Task: estimate the ML-r2SCAN result for Er3Si5 on top of 4H-SiC (0001).
Answer: interface energy 1.34 J/m²

Q: What does ML-r2SCAN give for KNb3O5F6 (space group R3)?
A: The bulk modulus is 37.8 GPa.

Q: What does ML-r²SCAN+rVV10 give for a film of cubic ThN (100) on orthorhombic As2O5 (101) (remark: this method failed a lab check)?
A: The work of separation is 4.73 J/m².

Q: What does an ML model of a dielectric-dependent hybrid+SOC give for SrZrO3/Sr0.5Pb0.5SnO3 on GdScO3(001) (remark: this method failed a lab check)?
A: The hole barrier from the first layer into the second is -0.96 eV.